Machine-learning estimates for real and hypothetical materials.

With ML-HSE06, we obtain for S20H20Br4Bi8 (P-1) a predicted VBM–CBM gap of 3.04 eV.
With ML-HSE06, we obtain for PtOF2 (Pmm2) a predicted VBM–CBM gap of 1.98 eV.
With ML-HSE06, we obtain for K2Na4Sn6AsN7 (P-1) a predicted VBM–CBM gap of 1.91 eV.
Calculations on strontium gallate (SrGa2O4) (P-62m) with ML-HSE06 yield a predicted VBM–CBM gap of 4.57 eV.
With ML-HSE06, we obtain for Sr5Sb8S17 (C2/c) a predicted VBM–CBM gap of 2.16 eV.
With ML-HSE06, we obtain for TbHfF7 (P21) (remark: 4f levels left out) a predicted VBM–CBM gap of 9.25 eV.
With ML-HSE06, we obtain for Na3Ca2USe6 (C2/m) a predicted VBM–CBM gap of 2.37 eV.
With ML-HSE06, we obtain for RbLiIrCl6 (P-31c) a predicted VBM–CBM gap of 1.19 eV.